Formula & Symmetry & System & Theory & Remark & Result \\
\hline
pyrite-type cobalt phosphosulphide & - & sulfur vacancy & ML-r²SCAN with HSE06 band edges & further charges may be stable & E(0/-) - E$_{VBM}$ 1.6 eV \\
Sr$_3$Mg$_7$Hf$_4$ & C2/m & - & ML-r2SCAN & - & heat of formation 0.1 eV per atom \\
magnesium sulphide & Fm$\bar{3}$m & (2 1 0) face, from the bulk band edges & ML-HSE06 & - & E$_{vac}$ − E$_{VBM}$ 6.1 eV \\
rhenium monosilicide/boron arsenide (110) stack & - & - & ML-r²SCAN with HSE06 band edges & this method failed a lab check & φ$_{Bn}$ 1.5 eV \\
a-B$_2$O$_3$–SnO$_2$–SiO$_2$ (32.5 mol% B$_2$O$_3$, 50.3 mol% SnO$_2$, 17.2 mol% SiO$_2$) & - & - & ML-r2SCAN & a learned potential made the glass & total dielectric constant (electronic + ionic) 8 \\
monolayer BiOCl on ZrSiTe & - & - & ML-r²SCAN+rVV10 with HSE06 band edges & this method failed a lab check & φ$_{Bn}$ 0.2 eV \\
Mg$_{10}$Zn$_{10}$Ge$_2$Si$_{18}$AsP$_{39}$ & P1 & - & ML-r2SCAN & - & K$_0$ 84 GPa \\
Mg$_2$Hf$_3$Zr$_2$ & Cmmm & (1 1 0) face & ML-r2SCAN & - & WF 3.7 eV \\